Surrogate-model predictions

{"formula": "hafnium zirconium oxide HfZrO4", "sg": "Pc, No. 7", "case": "Ti_{Hf}–W_{Zr} pair, alloy in an ordered configuration", "xc": "ML-DFT-HSE06", "remark": "shallow levels aren't counted", "transition level above valence band (0/-1) [eV]": 3.78}
{"formula": "magnesium oxide MgO", "case": "Mg_{O}–C_{i} pair", "xc": "ML-DFT-HSE06", "remark": "shallow levels aren't counted", "transition level above valence band (-2/-3) [eV]": 6.31}